Sb on Ga's site in GaAl4Sb5 (Imm2) was studied in ML-DD-RSH-CAM (remark: further charges may be stable), where its (0/-) acceptor level above the valence band equals 1.6 eV.
Within ML-r²SCAN, YNbO₄ (C2/m, #12) (temperature: 300 K) is found to have a lattice contribution to thermal conductivity in the isotopically pure limit of 6 W/(m K).